Calculated results with some random noise added

1. rock-salt MgO, first-neighbour pair formed by Ga substituting for Mg and one B atom in place of a host Mg atom: approximate HSE06 thermodynamic charge transition level (+2/0) from the valence band 5.53 eV
2. 4H-SiC [P63mc], nearest-neighbour configuration of N occupying one C site and the F interstitial: approximate HSE06 transition level for +2/0 relative to the VBM 0.59 eV
3. wurtzite AlN [P63mc], complex of Li substituting for Al and Ti substituting for Al: approximate HSE06 E(0/-1) − E_VBM 0.96 eV
4. quartz-type GeO2, F_O-V_O complex: approximate HSE06 (remark: F_O–v_O(+3) may not be converged) (+3/+1) level measured from the valence band maximum 2.54 eV
5. wurtzite ZnO, Si on Zn's site next to a vacancy of Zn: approximate HSE06 +1/0 level, VBM-referenced 0.27 eV
6. α-Al2O3, Ti_Al substitutional defect immediately neighbouring Ga at a site normally held by Al: approximate HSE06 E(-1/-3) − E_VBM 7.92 eV
7. monoclinic HfO2 [P21/c], Lu_Hf substitution paired with strontium at a hafnium site: approximate HSE06 (remark: the host may rearrange around Lu_Hf–Sr_Hf(-1)) -1/-3 ionization level above the VBM 1.9 eV
8. Hf0.5Zr0.5O2 in hafnia's polar orthorhombic form, with Hf and Zr in alternate (001) planes, one Mg atom in place of a host Hf atom immediately neighbouring the H_i defect: approximate HSE06 (remark: the host may rearrange around Mg_Hf–H_i(+1)) transition level above valence band (+1/-1) 0.32 eV
9. low quartz (SiO2), Al on the Si site paired with a Hf atom occupying a Si site: approximate HSE06 (remark: the host may rearrange around Al_Si–Hf_Si(+1)) position of the +1/0 level above the VBM -0.15 eV
10. zinc-blende GaAs, Si on the As site beside Be on the Ga site: approximate HSE06 ε(0/-1) referenced to the valence band edge 0.41 eV